## Pd1 Pt3 Se8 [R-3m]
ML-r2SCAN+rVV10 results
estimated band-gap energy (incl. SOC): 0.00 eV